{"formula": "Au4GaGe", "sg": "P2/m", "xc": "ML-r2SCAN meta-GGA", "imaginary part of the dielectric constant at a wavelength of 633 nm": 20.4}
{"formula": "Ga2Ru2CaC", "sg": "P4/mmm", "xc": "ML-r2SCAN meta-GGA", "imaginary part of the dielectric constant at a wavelength of 633 nm": 16.5}
{"formula": "Zn2Mg4Ba", "sg": "Cmmm", "xc": "ML-r2SCAN meta-GGA", "imaginary part of the dielectric constant at a wavelength of 633 nm": 15.3}
{"formula": "CaSmGe2", "sg": "P4/mmm", "xc": "ML-r2SCAN meta-GGA", "imaginary part of the dielectric constant at a wavelength of 633 nm": 16.7}